compound; space group; case; functional; formation enthalpy [eV]
Mg3Ti3O6(AlO3)2; P-62m; neutral Mg vacancy, Mg-rich; ML-DFT-r2SCAN; 8.10
SrAgSbS3; P2_1/m, no. 11; neutral S vacancy defect, μ_S at the S-rich limit; ML-DFT-r2SCAN; 1.69
La3Y2GaMo3N10; P1, no. 1; neutral N vacancy defect, μ_N at the N-rich limit; ML-DFT-r2SCAN; 1.85
Ca2VO4; I4/mmm; neutral O vacancy, O-rich; ML-r2SCAN+U; 4.25